Surrogate-model predictions

ML-estimated HSE06 run on Si-I, Al substituting for Si and Be on the Si sublattice on neighbouring sites finished: binding energy (positive if they attract) (Al_Si(-1) + Be_Si(-2) → Al_Si–Be_Si(-3)) = -1.14 eV
estimated r2SCAN run on ZnSe (F-43m), S migration by the vacancy mechanism, zinc-blende, on Se's site, paired with a vacancy of Se, charge 0 finished: migration energy = 2.25 eV
ML-HSE06 run on 3C-SiC (F-43m), Te on the C site beside Au substituting for C finished: binding energy for Au_C(-2) + Te_C(+2) → Au_C–Te_C(0) = 1.58 eV
ML-predicted HSE06 run on alpha-SnO (P4/nmm), Al_Sn-Fe_Sn complex finished: binding energy, neutral complex from neutral partners = 0.37 eV
ML-predicted r2SCAN run on CaF2 (Fm-3m), migration of interstitial Sb, fluorite-type, charge +1 finished: long-range migration barrier = 1.17 eV
ML-estimated HSE06 run on AlN, Co in interstitial configuration in the +2 charge state, wurtzite finished: migration barrier = 1.64 eV
surrogate HSE06 run on β-Si3N4, I in place of one N atom beside Ga on the Si site finished: binding energy (positive if they attract) (between neutral defects) = 3.93 eV
ML-predicted HSE06 run on wurtzite BeO (P63mc), complex of Cd in place of one Be atom and Fe at a Be site finished: binding energy at E_F = the valence band's top = -0.95 eV